compound; symmetry; functional; result
Bi₃NbO₁₄Si₂Sr₃; P321, trigonal; ML-DFT-r2SCAN; predicted band gap 3.37 eV
As₇Ni₄O₂₄P; P2₁/c, monoclinic; ML-r2SCAN+rVV10; electron effective mass 0.44 m_e